Compound	Symmetry	Theory	Remark	Result
amorphous Si37Te45S18	-	ML-r²SCAN+D3	a learned potential made the glass	predicted gap without tail states 1.62 eV
Ru (11-20)/single-layer PtSe2	-	ML-r²SCAN+rVV10 with HSE06 band edges	this method failed a lab check	electron barrier 1.53 eV
Li6CuS4	C2	ML-r2SCAN meta-GGA	-	plasma frequency 1.62 eV
BeIn2Se4	I-42m	ML-r²SCAN+rVV10	-	mean lattice thermal conductivity with one isotope of each element at 300 K by the Boltzmann equation in r2SCAN 7.0 W/(m K)
amorphous Ga49Hf32Si19 oxide	-	ML-r²SCAN+rVV10	a learned potential made the glass	density 6.02 g/cm³
Ni3Ge (100) (Pm-3m) on Ca3WO6 (001) (P21/c)	-	ML-r²SCAN+rVV10 with HSE06 band edges	this method failed a lab check	electron barrier 1.09 eV
CuTi3S6	R-3	ML-r²SCAN+D4	-	formation energy -1.37 eV/atom
amorphous In62Co38 oxide	-	ML-r²SCAN+rVV10	a learned potential made the glass	density 6.54 g/cm³